# Values estimated by a neural network for known or invented materials (not first-principles results)

* LaInO3/SrHf0.25Zr0.75O3 heterostructure, pseudomorphic on SrTiO3(001): an ML model of a dielectric-dependent hybrid+SOC (remark: this method failed a lab check) ΔE_v (LaInO3 relative to SrZr0.75Hf0.25O3) 0.77 eV
* NaSbO3/Ba0.5Ca0.5Sn0.75Ti0.25O3 on BaTiO3(001): an ML model of a dielectric-dependent hybrid+SOC (remark: this method failed a lab check) ΔE_v (NaSbO3 relative to Ba0.5Ca0.5Sn0.75Ti0.25O3) -0.16 eV